Machine-learning estimates, not calculations

| crystal | functional | remark | ideal work of separation [J/m²] |
|---|---|---|---|
| cubic TmAu (111) deposited on cubic TaIr3 (111) | ML-r2SCAN+rVV10 | - | 3.6 |
| orthorhombic NiB (110) deposited on cubic NbRh3 (100) | ML-r2SCAN+rVV10 | - | 4.3 |
| cubic SrMg (110) deposited on trigonal SrMg2Sb2 (0001) | ML-r2SCAN+rVV10 | this method failed a lab check: work of separation | 0.9 |
| Pnma Cr3C2(001) on P63/mmc Co(0001) | ML-r2SCAN+rVV10 | - | 4.9 |
| Fm-3m Ir(100) on P63/mmc La(0001) | ML-r2SCAN+rVV10 | - | 4.7 |
| Fd-3m LiZn(111) on P21 HfZrO4(001) [ferroelectric hafnia (100)] | ML-r2SCAN+rVV10 | this method failed a lab check: work of separation | 1.2 |
| tetragonal MnF2 (110) deposited on hexagonal CdBr2 (0001) [4H polytype] | ML-r2SCAN+rVV10 | - | 0.2 |
| trigonal SrSb2O6 (11-20) deposited on orthorhombic YAlO3 (110) | ML-r2SCAN+rVV10 | - | 2.4 |
| I41/amd Sn(100) on P6/mmm ThNi2(10-10) | ML-r2SCAN+rVV10 | - | 2.8 |
| Fm-3m Th(100) on Fd-3m ZrW2(100) | ML-r2SCAN+rVV10 | - | 3.6 |
| cubic ScSe (100) deposited on hexagonal TaB2 (10-12) | ML-r2SCAN+rVV10 | - | 2.1 |
| Sr(001) on HfO2(100) (polar orthorhombic hafnia structure) | ML-r2SCAN+rVV10 | this method failed a lab check: a work of adhesion's change between two substrates | 1.4 |
| hexagonal NiSb (0001) deposited on orthorhombic AuSn4 (001) | ML-r2SCAN+rVV10 | - | 2.8 |
| orthorhombic PtGe (001) deposited on cubic Cr (110) | ML-r2SCAN+rVV10 | - | 3.2 |
| F-43m CuI(110) on Fd-3m MgAl2O4(110) | ML-r2SCAN+rVV10 | - | 0.7 |
| cubic RuSi (110) deposited on cubic NaBr (110) | ML-r2SCAN+rVV10 | - | 0.5 |
| cubic PaAs (100) deposited on cubic TiTc (100) | ML-r2SCAN+rVV10 | - | 4.4 |
| Pnnm Zr2Se(010) on P63/mmc PdTe(0001) | ML-r2SCAN+rVV10 | - | 2.9 |
| interface between CuPd (110) and Nb-terminated NbB2 (0001) | ML-r2SCAN+rVV10 | this method has passed no lab check, and failed one on pairs that react | 4.8 |
| interface between Ir (001) and B-terminated Ta2B (001) | ML-r2SCAN+rVV10 | this method has passed no lab check, and failed one on pairs that react | 6 |
| cubic ThGe (100) deposited on cubic LaMg (100) | ML-r2SCAN+rVV10 | - | 1.7 |
| cubic Al (100) deposited on tetragonal In (110) | ML-r2SCAN+rVV10 | - | 1.3 |
| hexagonal Cr2AlC (0001) deposited on cubic TiRu (111) | ML-r2SCAN+rVV10 | - | 4.7 |
| trigonal ZrS2 (0001) deposited on rhombohedral CaCN2 (11-20) | ML-r2SCAN+rVV10 | - | 0.4 |